Neural-network predictions for real and hypothetical materials (not simulated directly)

| Compound | Functional | Remark | Electron injection barrier [eV] |
|---|---|---|---|
| monolayer ZrNCl on Rh(111) | ML-r2SCAN+rVV10 with HSE06 band edges | this method failed a lab check | 0.25 |
| ML BiOCl/VN(100) interface | ML-r2SCAN+rVV10 with HSE06 band edges | this method failed a lab check | -0.39 |
| ML Bi₂Se₃/PtTe interface | ML-r2SCAN+rVV10 with HSE06 band edges | this method failed a lab check | -0.49 |
| ML WSi₂N₄/Pt(110) interface | ML-r2SCAN+rVV10 with HSE06 band edges | this method failed a lab check | 1.07 |
| ML WSSe (S side down)/NiAl(110) interface | ML-r2SCAN+rVV10 with HSE06 band edges | this method failed a lab check | 0.56 |
| ML α-In₂Se₃ (tetrahedral In down)/TiN(100) interface | ML-r2SCAN+rVV10 with HSE06 band edges | this method failed a lab check | -0.11 |
| ML SnS/Hf(0001) interface | ML-r2SCAN+rVV10 with HSE06 band edges | this method failed a lab check | 1.08 |
| ML GeS/VS₂ interface | ML-r2SCAN+rVV10 with HSE06 band edges | this method failed a lab check | 2.09 |
| ML ZrSe₂/Au(110) interface | ML-r2SCAN+rVV10 with HSE06 band edges | this method failed a lab check | 0.26 |
| monolayer α-In2Se3 (octahedral In down) on TiC(100) | ML-r2SCAN+rVV10 with HSE06 band edges | this method failed a lab check | -0.37 |
| ML GaS/CuZn(110) interface | ML-r2SCAN+rVV10 with HSE06 band edges | this method failed a lab check | 0.87 |
| ML WSSe (Se side down)/Ag(100) interface | ML-r2SCAN+rVV10 with HSE06 band edges | this method failed a lab check | 0.76 |
| monolayer BiOCl on Ru(10-11) | ML-r2SCAN+rVV10 with HSE06 band edges | this method failed a lab check | -0.31 |
| ML MoSi₂N₄/Ta₂Se interface | ML-r2SCAN+rVV10 with HSE06 band edges | this method failed a lab check | 0.29 |
| ML SnS/CoSi₂(110) interface | ML-r2SCAN+rVV10 with HSE06 band edges | this method failed a lab check | 1.10 |
| monolayer α-In2Se3 (octahedral In down) on NiSi2(110) | ML-r2SCAN+rVV10 with HSE06 band edges | this method failed a lab check | -0.37 |
| ML PdS₂/ZrSiSe interface | ML-r2SCAN+rVV10 with HSE06 band edges | this method failed a lab check | 0.92 |
| ML WSi₂N₄/NbC(100) interface | ML-r2SCAN+rVV10 with HSE06 band edges | this method failed a lab check | 0.48 |
| ML Bi₂Te₃/IrO₂(110) interface | ML-r2SCAN+rVV10 with HSE06 band edges | this method failed a lab check | -0.32 |
| ML PtTe₂/Mo(100) interface | ML-r2SCAN+rVV10 with HSE06 band edges | this method failed a lab check | 1.16 |
| monolayer HfSe2 on Sn(100) | ML-r2SCAN+rVV10 with HSE06 band edges | this method failed a lab check | 0.23 |
| ML MoSe₂/CoSi₂(111) interface | ML-r2SCAN+rVV10 with HSE06 band edges | this method failed a lab check | 1.23 |
| ML GaS/Re(0001) interface | ML-r2SCAN+rVV10 with HSE06 band edges | this method failed a lab check | 0.67 |
| ML SnSe/Ag(110) interface | ML-r2SCAN+rVV10 with HSE06 band edges | this method failed a lab check | 0.58 |